Surrogate-model predictions for materials that may not exist (not first-principles results):

Q: What does ML-r2SCAN give for cubic GaZnZr6 (space group Pm-3)?
A: The α_s (opaque sample) is 33 %.

Task: estimate the ML-r2SCAN result for monoclinic Ag4In2Al2Mg9 (space group P21/c).
Answer: α_s (opaque sample) 19 %

Q: What does ML-r2SCAN give for tetragonal RuNiScP2 (space group I-4m2)?
A: The α_s (opaque sample) is 45 %.

Q: What does ML-r2SCAN give for tetragonal Cu2Ga5Fe (space group I4/mmm)?
A: The α_s (opaque sample) is 35 %.

Q: What does ML-r2SCAN give for orthorhombic Ga4LaCa2Ge4 (space group Immm)?
A: The α_s (opaque sample) is 43 %.

Q: What does ML-r2SCAN give for trigonal Al15ReC8 (space group P3m1)?
A: The α_s (opaque sample) is 67 %.

Q: What does ML-r2SCAN give for cubic MnNiBRu (space group F-43m)?
A: The α_s (opaque sample) is 42 %.

Task: estimate the ML-r2SCAN result for monoclinic In5Zn (space group C2/m).
Answer: α_s (opaque sample) 9 %

Task: estimate the ML-r2SCAN result for Y2LaCu9 (space group R-3m).
Answer: α_s (opaque sample) 33 %

Task: estimate the ML-r2SCAN result for LaSc2Y3 (space group P4/mmm).
Answer: α_s (opaque sample) 40 %

Task: estimate the ML-r2SCAN result for Ir2Ni9Zn (space group P4/mmm).
Answer: α_s (opaque sample) 28 %

Task: estimate the ML-r2SCAN+rVV10 result for orthorhombic TaSr3As4 (space group Pnma).
Answer: α_s (opaque sample) 66 %

Q: What does ML-r2SCAN give for triclinic Ta9Sc4Y2Te8N8 (space group P1)?
A: The α_s (opaque sample) is 58 %.

Q: What does ML-r2SCAN give for hexagonal Mg2Y (space group P6/mmm)?
A: The α_s (opaque sample) is 36 %.

Task: estimate the ML-r2SCAN result for cubic Y5CuAsAu2 (space group Fm-3).
Answer: α_s (opaque sample) 48 %

Task: estimate the ML-r2SCAN result for CaZn4Al3 (space group P4/mmm).
Answer: α_s (opaque sample) 33 %

Q: What does ML-r2SCAN give for tetragonal Ga2Hf (space group I4/mcm)?
A: The α_s (opaque sample) is 42 %.

Q: What does ML-r2SCAN give for Ti3Pd5 (space group Cmmm)?
A: The α_s (opaque sample) is 44 %.

Q: What does ML-r2SCAN give for orthorhombic Al5Ag3 (space group Pmm2)?
A: The α_s (opaque sample) is 17 %.

Q: What does ML-r2SCAN give for YNbMn2 (space group I4/mmm)?
A: The α_s (opaque sample) is 44 %.

Q: What does ML-r2SCAN+rVV10 give for orthorhombic BiSnPdBa (space group Cmcm)?
A: The α_s (opaque sample) is 44 %.

Q: What does ML-r2SCAN give for tetragonal FeNiNb2 (space group P4/mmm)?
A: The α_s (opaque sample) is 36 %.

Task: estimate the ML-r2SCAN result for tetragonal Al2Ir2Ni3Ti (space group P-4m2).
Answer: α_s (opaque sample) 44 %

Q: What does ML-r2SCAN give for tetragonal Cd2AuPdSr (space group I-4m2)?
A: The α_s (opaque sample) is 30 %.